A fitted model's guesses (not calculations):

formula	symmetry	system	theory	remark	result
a-As$_{24}$Ge$_{21}$S$_{55}$	-	-	ML-r²SCAN+D3	a learned potential made the glass	form. energy -0.2 eV per atom
Cr6MoAg	Pm-3	-	ML-r2SCAN	without LO-TO splitting	highest phonon wavenumber at q = 0 (without LO–TO splitting) 300 cm-1
Ir(111) in contact with GaPO$_{4}$(01−12) (berlinite structure)	-	-	ML-r²SCAN+rVV10 with HSE06 band edges	-	barrier height Φ$_{Bn}$ 2.8 eV
LiSrAs(10-11) slab	P-62m	-	ML-r2SCAN	-	surface formation energy 0.8 J/m^2
In$_{2}$TeSe$_{2}$	P4$_{2}$/nmc	-	ML-HSE06	-	predicted electronic band gap 1.8 eV
CoAl(110) in contact with LaScO$_{3}$(010) (orthorhombic perovskite structure)	-	-	ML-r²SCAN+rVV10	this method failed a lab check	interfacial cleavage energy 1.4 J/m^2
R-3m RbNdS2(0001) on Fm-3m CoGe2(110)	-	-	ML-r²SCAN+rVV10	this method failed a lab check	work of separation (WoS) 0.3 J/m^2
Mg$_{3}$Hg$_{7}$Te$_{3}$S$_{7}$	Pmn2$_{1}$	point defect Te$_{\mathrm{Hg}}$, at the defect's most favorable μ limit	ML-r²SCAN+rVV10 with HSE06 band edges	further charges may be stable	formation energy with the Fermi level at midgap 1.3 eV
MnSn$_{3}$O$_{6}$	Cmmm	-	ML-r²SCAN+U	-	CBM effective mass 0.3 mₑ
TiN(100) on a Cu$_{2}$O(110) substrate	-	-	ML-r²SCAN+rVV10	this method failed a lab check	work of separation (WoS) 1.8 J/m^2
Bi	R-3m	tungsten dissolved at low concentration	ML-r²SCAN+rVV10	-	enthalpy of dissolution of the solute from its elemental form 4.0 eV
amorphous SiO$_{2}$/HfO$_{2}$ gate stack with 75% Ti–25% Ca oxide dipole layer	-	-	ML-r2SCAN	a learned potential made the glass; this method failed a lab check; the HfO2 is largely crystalline	change in threshold voltage -0.27 V
CaGa$_{2}$O$_{4}$	I4$_{1}$/amd	-	ML-r²SCAN+U+rVV10	-	predicted electronic band gap 3.6 eV
P6/mmm BaAg5(10-10) on I4/mmm Ba2PbO4(001)	-	-	ML-r²SCAN+rVV10	this method failed a lab check	work of separation (WoS) 1.3 J/m^2
amorphous Ge33Si33Te16In18	-	-	ML-r²SCAN+rVV10	a learned potential made the glass	energy of formation from the elements 0.1 eV per atom
ordered Mg$_{0.5}$Cd$_{0.5}$S	R3m	-	ML-r²SCAN+rVV10, averaged at 300 K	-	average effective mass of holes 1.1 mₑ
Zn$_{6}$AuAl(31-2) slab	C2/m	-	ML-RPBE	-	sulfur adsorption energy calculated with the RPBE functional -0.9 eV
TaGa$_{8}$Zn$_{2}$	C2/m	-	ML-r2SCAN	-	predicted electronic band gap 0.0 eV
amorphous Fe63Al37 at 2.994 g/cm³	-	-	ML-r²SCAN+rVV10	a learned potential made the glass	energy of formation from the elements 0.2 eV per atom
ZnWO$_{4}$	P2/c	W_Zn + Zn_W antisite pair, charge: 0	ML-r2SCAN	-	energy cost of swapping two nearby atoms 3.6 eV
ZnPbO3	R-3	(10-17) surface, from the bulk band edges	ML-HSE06	-	E$_{vac}$ − E$_{VBM}$ 8.1 eV
Re$_{3}$CoIr(111) slab	Cmcm	-	ML-r2SCAN	-	WF 4.8 eV
amorphous B44Co30Si26 oxide	-	-	ML-r²SCAN+rVV10	a learned potential made the glass	volumetric mass density 2.7 g/cm³
Ba$_{2}$LaZrAl$_{2}$Bi$_{2}$	Cm	-	ML-r²SCAN+rVV10	-	predicted electronic band gap 0.0 eV
monolayer BiOBr on a TiC(100) electrode	-	-	ML-r²SCAN+rVV10 with HSE06 band edges	this method failed a lab check	barrier height Φ$_{Bn}$ -0.2 eV
a-As$_{24}$Ge$_{14}$Se$_{62}$	-	-	ML-r²SCAN+D3	a learned potential made the glass	form. energy -0.1 eV per atom
orthorhombic AgInS$_{2}$(100) slab	-	from the bulk band edges	ML-HSE06	-	E$_{vac}$ − E$_{VBM}$ 6.6 eV
Cs$_{2}$Pt(CN)$_{4}$Br$_{2}$	C2/c	-	ML-r2SCAN	-	formation energy per atom -0.3 eV per atom
Ba(AsF$_{6}$)$_{2}$	P1	point defect Ni$_{\mathrm{As}}$	ML-r²SCAN+rVV10 with HSE06 band edges	further charges may be stable	(0/−) CTL above the VBM 3.3 eV
RhSi on amorphous ZrO2	-	-	ML-r2SCAN	a learned potential made the glass; this method failed a lab check	effective workfunction Φ$_{eff}$ 4.2 eV
Al$_{2}$TiO$_{5}$	Cmcm	-	ML-r2SCAN	-	ion-clamped dielectric constant 3.9
a-Ta$_{0.64}$Si$_{0.22}$Ti$_{0.08}$Ga$_{0.06}$O$_{2.29}$	-	-	ML-r²SCAN+rVV10	a learned potential made the glass	volumetric mass density 6.0 g/cm³